compound	theory	remark	average bond length [Å]
amorphous Se43Hf39S18	ML-r2SCAN+rVV10	a learned potential made the glass	2.595